ML estimates for materials that may not exist.

[ML-r²SCAN] ordered Cd0.5Hg0.5WSeO2 in Cmmm, #65: SOC-corrected cohesive energy = 4.7 eV per atom
[ML-r²SCAN] Zr2ScZn in Cm, #8: Young's modulus = 108 GPa
[ML-r²SCAN] NdErGe4Os4 in C2/m, #12: elastic stiffness C66 = 81 GPa
[ML-r²SCAN] CsZr2As3O12 in R-3c: strongest infrared line wavenumber = 821 cm⁻¹
[ML-r²SCAN] Ca3La3Zr2Pt4Rh4 in P4/mmm: interband part of Im ε(ω) at a photon energy of 0.5 eV = 58
[ML-r2SCAN+SOC] titanyl fluoride in C2221, #20: spin-orbit-induced spin splitting in the conduction band = 0 meV
[ML-r²SCAN] CaAl3 in P63/mmc, #194: upper limit of the phonon spectrum = 345 cm⁻¹
[ML-r2SCAN+rVV10] PdZn2In2Bi2 in C2/m, #12: interband part of Im ε(ω) at a photon energy of 0.5 eV = 87